Estimated by a model fitted to DFT

estimated HSE06 predicts that As at the In position complexed with As at the In position (As_In–As_In) in InP (indium phosphide) has a pairing energy (positive means attraction) for As_In⁺ + As_In⁺ ⇌ (As_In-As_In)²⁺ of 0.34 eV.
estimated HSE06 gives Li at the Ga position complexed with Re at the Ga position (Li_Ga–Re_Ga) in GaN (gallium nitride) a pairing energy (positive means attraction) for Li_Ga⁻ + Re_Ga²⁺ ⇌ (Li_Ga-Re_Ga)⁺ of 2.3 eV.
surrogate HSE06 predicts that interstitial N next to interstitial N in rutile SnO2 (space group P42/mnm) has a pairing energy (positive means attraction) for N_i⁰ + N_i⁰ ⇌ (N_i-N_i)⁰ of 1.91 eV.
surrogate HSE06 gives C at the La position complexed with the F interstitial (C_La–F_i) in hexagonal lanthanum oxide a pairing energy (positive means attraction) for C_La⁻ + F_i⁻ ⇌ (C_La-F_i)²⁻ of 0.68 eV.
estimated HSE06 gives Mg at the Zn position complexed with N at the Se position (Mg_Zn–N_Se) in ZnSe (zinc selenide) a pairing energy (positive means attraction) for Mg_Zn⁰ + N_Se⁻ ⇌ (Mg_Zn-N_Se)⁻ of 0.4 eV.
ML-estimated HSE06 gives Ge at the Ga position complexed with S at the O position (Ge_Ga–S_O) in InGaZnO4 (IGZO) (space group P2/m) (ordered alloy) a pairing energy (positive means attraction) for Ge_Ga⁺ + S_O⁴⁺ ⇌ (Ge_Ga-S_O)⁵⁺ of -1.7 eV.
ML-estimated HSE06 predicts that C at the O position complexed with a vacancy on the Zn sublattice (C_O–V_Zn) in ZnO (zinc oxide) has a pairing energy (positive means attraction) for C_O²⁺ + V_Zn⁺ ⇌ (C_O-V_Zn)³⁺ of 5.97 eV.
ML-predicted HSE06 predicts that Cl at the S position complexed with the Cr interstitial (Cl_S–Cr_i) in 2H-molybdenum disulfide has a pairing energy (positive means attraction) for Cl_S⁰ + Cr_i⁺ ⇌ (Cl_S-Cr_i)⁺ of 0.44 eV.